Surrogate-model predictions

When TaN(11-20) [P-6m2] with a cubic ZrRu(110) overlayer is calculated with ML-r2SCAN+rVV10, the work of separation W_sep is 3.9 J m-2.
When hexagonal CdS(10-10) with a fcc Cu(100) overlayer is calculated with ML-r2SCAN+rVV10 (remark: this method failed a lab check: work of separation), the work of separation W_sep is 1.4 J m-2.
When CuAu-I-type MnPt(001) with a fcc Cu(110) overlayer is calculated with ML-r2SCAN+rVV10, the work of separation W_sep is 3.4 J m-2.
We ran ML-r2SCAN+rVV10 on cubic Laves phase PrMg2(111) with a NaCl-type InTe(100) overlayer and found that its work of separation W_sep is 1.9 J m-2.
We ran ML-r2SCAN+rVV10 on Fe2P-type Pd2Si(11-21) with a hexagonal LiPd(10-11) overlayer and found that its work of separation W_sep is 2.9 J m-2.
When Y(0001) on WSi2(110) (molybdenum disilicide structure) is calculated with ML-r2SCAN+rVV10 (remark: this method has passed no lab check, and failed one on pairs that react), the work of separation W_sep is 3.3 J m-2.
When C2/m NbTe2(10-1) on F-43m ZnS(100) is calculated with ML-r2SCAN+rVV10 (remark: this method failed a lab check: work of separation), the work of separation W_sep is 0.3 J m-2.
We ran ML-r2SCAN+rVV10 on cubic SrTiO3(100) with a CsCl-type YAg(110) overlayer (remark: this method failed a lab check: work of separation) and found that its work of separation W_sep is 2.6 J m-2.
We ran ML-r2SCAN+rVV10 on tetragonal Nb4N5(001) with an orthorhombic V3B4(001) overlayer and found that its work of separation W_sep is 5.7 J m-2.
We ran ML-r2SCAN+rVV10 on monoclinic HfSe3(10-1) with a hexagonal NiSb(10-10) overlayer (remark: this method failed a lab check: work of separation) and found that its work of separation W_sep is 0.5 J m-2.
We ran ML-r2SCAN+rVV10 on monoclinic In2Ge2O7(110) with a zircon-type HfSiO4(110) overlayer and found that its work of separation W_sep is 1.8 J m-2.
We ran ML-r2SCAN+rVV10 on cubic SiGe(110) with a hexagonal YSi2(10-11) overlayer (remark: this method failed a lab check: work of separation) and found that its work of separation W_sep is 1.8 J m-2.